crystal & space group & method & remark & highest-frequency Γ mode without LO–TO splitting [cm-1] \\
\hline
tetragonal CaDyCuTeLa$_2$ & I4mm, #107 & ML-r2SCAN+rVV10 & without LO-TO splitting & 167 \\
tetragonal SAgGa$_5$ & P4/mmm, #123 & ML-r2SCAN & without LO-TO splitting & 253 \\
rhombohedral Sr$_6$BiGa(BO$_3$)$_6$ & R$\bar{3}$, #148 & ML-r2SCANh & without LO-TO splitting & 1351 \\
SrCrF4 & C2/c & ML-r2SCAN+U & without LO-TO splitting & 503 \\
orthorhombic Ba$_2$BiGaO$_5$ & Pbcm, #57 & ML-r2SCAN+U & without LO-TO splitting & 722 \\
monoclinic Ti$_3$Mo$_2$Ir$_3$ & C2/c, #15 & ML-r2SCAN & without LO-TO splitting & 311 \\
IBr3 & R-3m & ML-r2SCAN+rVV10 & without LO-TO splitting & 201 \\
tetragonal disodium disulfide (NaS) & I4/mcm, #140 & ML-r2SCAN+rVV10 & without LO-TO splitting & 471 \\
monoclinic RaBa$_2$SrCe$_4$As$_8$ & C2/m, #12 & ML-r2SCAN+rVV10 & without LO-TO splitting & 202 \\
orthorhombic BiGaS$_3$ & Pnma, #62 & ML-r2SCAN+rVV10 & without LO-TO splitting & 366 \\
monoclinic Sr$_7$CaZn$_4$Sb$_2$P$_6$ & Cc, #9 & ML-r2SCAN+rVV10 & without LO-TO splitting & 309 \\
cubic samarium(III) nitride (SmN) & Fm$\bar{3}$m, #225 & ML-r2SCANh & without LO-TO splitting & 181 \\
MgTl2Cu2Cl5F4 & P-1 & ML-r2SCAN+U+rVV10 & without LO-TO splitting & 499 \\
monoclinic K$_2$NdP$_5$O$_{15}$ & Cc, #9 & ML-r2SCANh & without LO-TO splitting & 1339 \\
rhombohedral YAlF$_6$ & R$\bar{3}$, #148 & ML-HSE06 & without LO-TO splitting & 667 \\
monoclinic dirubidium tungstate (Rb$_2$WO$_4$) & C2/m, #12 & ML-r2SCAN & without LO-TO splitting & 931 \\
monoclinic YbH$_2$P$_2$O$_7$ & C2/c, #15 & ML-r2SCAN & without LO-TO splitting & 2679 \\
Ba5(AlO3)3Br & C2221 & ML-r2SCAN & without LO-TO splitting & 837 \\
CaGaO(BO3) & Pccn & ML-r2SCAN & without LO-TO splitting & 1443 \\
monoclinic rubidium dihydrogen orthophosphate (RbH$_2$PO$_4$) & P2$_1$, #4 & ML-r2SCAN & without LO-TO splitting & 2953 \\
monoclinic Ga$_2$FeVO$_6$ & C2/c, #15 & ML-r2SCAN+U & without LO-TO splitting & 758 \\
cubic InFe$_3$Sb$_4$ & P$\bar{4}$3m, #215 & ML-r2SCAN+rVV10 & without LO-TO splitting & 229 \\
monoclinic Na$_2$Fe(SO$_4$)F$_3$ & P2$_1$/m, #11 & ML-r2SCAN+U+rVV10 & without LO-TO splitting & 1235 \\
CaN4H8Cl2 & C2/m & ML-r2SCAN+rVV10 & without LO-TO splitting & 3604 \\
trigonal CaRu$_2$O$_6$ & P$\bar{3}$1m, #162 & ML-r2SCAN+rVV10 & without LO-TO splitting & 675 \\
LiCuSe & F-43m & ML-r2SCAN & without LO-TO splitting & 323 \\
orthorhombic Pd(O$_2$)F & C222$_1$, #20 & ML-r2SCAN+U & without LO-TO splitting & 884 \\
rhombohedral CsLaTe$_2$ & R$\bar{3}$m, #166 & ML-r2SCAN+rVV10 & without LO-TO splitting & 138 \\
orthorhombic SrPdTeO$_6$ & Pmma, #51 & ML-r2SCAN & without LO-TO splitting & 713 \\
orthorhombic cadmium indium oxide (CdIn$_2$O$_4$) & Pnma, #62 & ML-r2SCAN & without LO-TO splitting & 641 \\
tetragonal CoH12Li2Na2Ni & P-4m2 & ML-r2SCAN & without LO-TO splitting & 2236 \\
BaTe3O8 & C2/c & ML-r2SCAN & without LO-TO splitting & 764 \\